Predictions of a model fitted to DFT for real and hypothetical materials.

formula	symmetry	system	functional	remark	result
film of cubic ScF3(110) on cubic K2O(111)	-	-	ML-r²SCAN+rVV10 with HSE06 band edges	-	valence band offset ΔEv (positive if lower in K2O) -6.77 eV
Ac2SiBr2	P-3m1, No. 164	-	ML-r²SCAN+rVV10	-	hole effective mass mp* 1.75 m₀
Ca3Co2C2O2	R-3m	-	ML-HSE06	-	predicted bandgap energy 0.11 eV
AgNbO3/LaAlO3 on LaGaO3(001)	-	-	an ML model of a dielectric-dependent hybrid + SOC	this method failed a lab check	valence band offset ΔEv (positive if lower in LaAlO3) 0.90 eV
In0.9375Ga0.0625P/In0.6875Ga0.3125As0.6875Sb0.3125 interface on InAs(001)	-	-	ML-HSE06 + SOC	this method failed a lab check	valence band offset ΔEv (positive if lower in In0.6875Ga0.3125As0.6875Sb0.3125) -0.51 eV
Fe4Pt5	I4/mmm, No. 139	(1 1 0) surface plane	ML-RPBE	-	E_ads of OOH (RPBE) 3.28 eV
film of trigonal Ge2As2Te5(0001) on rhombohedral CuGaO2(01-12)	-	-	ML-r²SCAN+rVV10 with HSE06 band edges	-	valence band offset ΔEv (positive if lower in CuGaO2) 0.89 eV
Zn2Ga3Cu3Ag3BS12	P-1, No. 2	(1 -1 2) surface plane	ML-r²SCAN+rVV10	-	E_surf 0.57 J m⁻²
scandium (Sc)	Im-3m, No. 229	isolated Se solute atom	ML-r2SCAN	-	E_sol relative to the pure solute element -2.17 eV
Cu3ScIr2O6	P63/mcm, No. 193	-	ML-r²SCAN, quasi-harmonic to first order	-	mean linear thermal expansion coefficient at 300 K from r2SCAN 3.2 ×10⁻⁶ K⁻¹
U2O4F	R-3m	-	ML-r2SCAN	-	plasma energy ħω_p 0.88 eV
LaYbAu2	Pnma, No. 62	-	ML-r2SCAN	-	predicted bandgap energy 0.00 eV
film of monoclinic In2Ge2O7(110) on cubic ZnS(110)	-	-	ML-r²SCAN+rVV10 with HSE06 band edges	-	valence band offset ΔEv (positive if lower in ZnS) -2.07 eV
BaLi8Gd2B4Se4O10	P-1, No. 2	-	ML-HSE06	-	high-frequency dielectric constant 3.56
Zn2GeO3	Pna21	Ge and Zn on each other's sites, charge: 0	ML-r2SCAN	-	antisite pair formation energy (nearby sites) 1.61 eV
ThAg2	P6/mmm, No. 191	(11-22) surface plane	ML-r²SCAN+rVV10	-	E_surf 1.44 J m⁻²
Y3CrAu4S8	P3m1, No. 156	-	ML-r2SCAN	-	shear modulus G 15.1 GPa
PbZrI6	P-31c, No. 163	T = 300 K	ML-r²SCAN+rVV10	-	lattice thermal conductivity without isotope scattering 0.43 W/mK
hexagonal YSi2(11-20)/hexagonal WSe2(0001) contact	-	-	ML-r²SCAN+rVV10 with HSE06 band edges	this method failed a lab check	n-SBH 0.27 eV
Ba4NbIn3Bi5	P4/mmm, No. 123	-	ML-PBEsol	-	bulk resistivity at room temperature 84 μΩ·cm
Co20Al3B6	Fm-3m, No. 225	-	ML-r2SCAN	-	bulk modulus B 224 GPa
gallium(III) phosphate (GaPO4)	P2/c, No. 13	-	ML-r2SCAN	-	static dielectric constant ε0 5.40
crystalline Zr3ScN4 on amorphous SiO2	-	-	ML-r2SCAN	a learned potential made the glass; this method failed a lab check	effective gate work function φm,eff 3.13 eV
glassy HfO2-Al2O3-P2O5 (15.9 mol% Al2O3 and 11.5 mol% P2O5, balance HfO2)	-	-	ML-r²SCAN+rVV10	a learned potential made the glass	E_form -3.37 eV per atom